Approximate values from a learned model for real and hypothetical materials (not first-principles results).

ML-r2SCAN meta-GGA run on Re in Cu at 500 K finished: free energy of segregation to grain boundaries = -0.26 eV